Approximate values from a learned model for real and hypothetical materials

trigonal AgLuCdF6 (#163)
functional: ML-r²SCAN
κ_L,min: 0.548 W/mK

tetragonal Cu5Si3 (#139)
functional: ML-r²SCAN
remark: probably metallic, and in good metals electrons carry most of the heat
κ_L,min: 1.08 W/mK

Sm4Co2N3 (P2/m)
functional: ML-r²SCAN
remark: probably metallic, and in good metals electrons carry most of the heat
κ_L,min: 0.87 W/mK

In2Ni3RuGe4 (P-4m2)
functional: ML-r²SCAN
remark: probably metallic, and in good metals electrons carry most of the heat
κ_L,min: 0.85 W/mK

orthorhombic Ga2Te2Se (#44)
functional: ML-r2SCAN+rVV10
κ_L,min: 0.417 W/mK

Sc5Ta2Ga2Pd (I4/m)
functional: ML-r2SCAN+rVV10
remark: probably metallic, and in good metals electrons carry most of the heat
κ_L,min: 0.737 W/mK

cubic CsAlC3ClF9 (#198)
functional: ML-r²SCAN
κ_L,min: 0.492 W/mK

Pt2TlBi (P-6m2)
functional: ML-r²SCAN
remark: probably metallic, and in good metals electrons carry most of the heat
κ_L,min: 0.439 W/mK

Ti6CrNi8P9Rh (Immm)
functional: ML-r²SCAN
remark: probably metallic, and in good metals electrons carry most of the heat
κ_L,min: 1.50 W/mK

monoclinic Sc2Mg2AgAu2Zn (#3)
functional: ML-r²SCAN
remark: probably metallic, and in good metals electrons carry most of the heat
κ_L,min: 0.657 W/mK

triclinic Cu2MgMn4(PO4)6 (#1)
functional: ML-r2SCAN+U
κ_L,min: 1.47 W/mK

tetragonal LaCoRuGe2 (#119)
functional: ML-r²SCAN
remark: probably metallic, and in good metals electrons carry most of the heat
κ_L,min: 0.88 W/mK

monoclinic AgCuS6 (#12)
functional: ML-r2SCAN+rVV10
remark: probably metallic, and in good metals electrons carry most of the heat
κ_L,min: 0.527 W/mK

triclinic Y3V3Si6Rh11 (#2)
functional: ML-r²SCAN
remark: probably metallic, and in good metals electrons carry most of the heat
κ_L,min: 1.14 W/mK

tetragonal TeRhPd6 (#123)
functional: ML-r²SCAN
remark: probably metallic, and in good metals electrons carry most of the heat
κ_L,min: 0.726 W/mK

cubic PdRh2Ge (#225)
functional: ML-r²SCAN
remark: probably metallic, and in good metals electrons carry most of the heat
κ_L,min: 0.89 W/mK

hexagonal Ta5Mn2Te10 (#187)
functional: ML-r²SCAN
remark: probably metallic, and in good metals electrons carry most of the heat
κ_L,min: 0.472 W/mK

triclinic Sc3RhIr2 (#1)
functional: ML-r²SCAN
remark: probably metallic, and in good metals electrons carry most of the heat
κ_L,min: 0.85 W/mK

K3RhO2 (Pnma)
functional: ML-r²SCAN
κ_L,min: 0.557 W/mK

AuP2 (P41212)
functional: ML-r²SCAN
κ_L,min: 0.660 W/mK

orthorhombic Sc5InGa6 (#71)
functional: ML-r²SCAN
remark: probably metallic, and in good metals electrons carry most of the heat
κ_L,min: 0.793 W/mK

cubic W3Mg2N (#213)
functional: ML-r²SCAN
remark: probably metallic, and in good metals electrons carry most of the heat
κ_L,min: 1.11 W/mK

cubic Ca4GaAl12 (#229)
functional: ML-r²SCAN
remark: probably metallic, and in good metals electrons carry most of the heat
κ_L,min: 1.04 W/mK

Sc3PtGa3Sb2 (P-62m)
functional: ML-r²SCAN
remark: probably metallic, and in good metals electrons carry most of the heat
κ_L,min: 0.579 W/mK